Surrogate-model predictions

estimated HSE06 hybrid DFT gives a complex of a Se-for-N substitution and a vacant N site in beta-Si3N4 [P63/m] a binding energy (positive if they attract) (Se_N(+1) + v_N(0) → Se_N–v_N(+1)) of 0.73 eV. ML-predicted HSE06 hybrid DFT gives a complex of a Lu-for-In substitution and a vacant In site in ZnGaInO4 [P2/m] (ordered alloy) (remark: shallow levels aren't counted) a transition level above valence band (+1/0) of 0.65 eV.